Estimates from a network trained on simulations for possibly hypothetical materials

At the ML-HSE06 with spin–orbit coupling level, the InAs0.375P0.625/GaSb heterojunction, (001) orientation, at the in-plane lattice constant of GaAs (remark: this method failed a lab check) shows an electron barrier from the first layer into the second of 0.48 eV. At the ML-HSE06 with spin–orbit coupling level, the AlP/In0.25Al0.0625Ga0.6875As heterojunction, (001) orientation, at the in-plane lattice constant of In0.8125Ga0.1875P (remark: this method failed a lab check) shows an electron barrier from the first layer into the second of 0.00 eV. According to ML-revTPSS, Sr4Ir2Ga3 [C2/m] has an energy of formation of -0.44 eV per atom. At the ML-r2SCAN+U level, Sr2GeO4 [Pbam] shows a predicted band gap of 2.87 eV. According to ML-DFT-r2SCAN, Nb at infinite dilution in face-centered cubic Pd has a heat of solution from its element of -2.61 eV. At the ML-r2SCAN+rVV10 level, MnIr(110) (P4/mmm) on top of CaMoO4(112) (I41/a) (remark: this method failed a lab check) shows a work of separation of 1.27 J/m². At the ML-r2SCAN+rVV10 level, Ca6As3P [P21/c] shows a mean electron mass of 0.39 electron masses. At the ML-DFT-r2SCAN level, CaLaMg2Au4 [P4/mmm] shows a plasma frequency of 5.67 eV. According to ML-r2SCAN+rVV10, TmN(100) (Fm-3m) on top of Ca2PI(0001) (R-3m) (remark: this method failed a lab check) has a work of separation of 0.27 J/m². At the ML-r2SCAN+rVV10 level, amorphous Ga51Ta33Si11Nb5 oxide (remark: a learned potential made the glass) shows a formation energy of -2.54 eV/atom. At the ML-r2SCAN+U level, MgCr2O5 [C2/c] shows a bulk modulus of 178 GPa. At the ML-DFT-r2SCAN level, a (010)-oriented TiZr2O surface [C2/c] shows a work function of 3.47 eV. According to ML-DFT-r2SCAN, amorphous As55Al33Sn12 oxide (remark: a learned potential made the glass) has a static dielectric constant of 8.3. At the ML-DFT-HSE06 level, MnFeGe2 [P4/mmm] shows a predicted band gap of 0.00 eV. At the ML-DFT-r2SCAN level, YZn12 on CdSe(0001) shows an interface energy of 0.08 J/m². At the ML-r2SCAN+rVV10 level, a (10-10)-oriented Co2SeS3 surface [R-3] shows a work function of 5.35 eV. According to ML-r2SCAN and HSE06, Mg2CuF8 [C2/m] has an electronic permittivity of 2.99. At the ML-r2SCAN+rVV10 with HSE06 band edges level, the V_Bi defect in Li2Ca2BiSb [P-6m2] (in the growth that favours it most) (remark: further charges may be stable) shows a formation energy with Fermi level in mid gap of 1.10 eV. At the ML-DFT-r2SCAN level, Hf3AgN [Cmcm] shows a predicted band gap of 0.00 eV. At the ML-DFT-HSE06 level, Te2O3F2 [P-1] shows a predicted band gap of 4.70 eV. According to ML-r2SCAN with HSE06 band edges, the F_i defect in Ra2GeF8 [C2/m] (remark: further charges may be stable) has a transition level above valence band (0/-1) of 2.36 eV. According to ML-r2SCAN+D3, non-crystalline GeSiAsSe (atomic ratio Ge:Si:As:Se = 12:18:14:56) (remark: a learned potential made the glass) has a formation energy of -0.23 eV/atom. According to ML-r2SCAN with HSE06's shift, a-NbIn (atomic ratio Nb:In = 74:26) (remark: a learned potential made the glass; this method failed a lab check) has a predicted Tauc gap of 2.56 eV. At the ML-DFT-r2SCAN level, Tm2S3 [P-62m] (remark: 4f levels left out) shows a predicted band gap of 1.08 eV.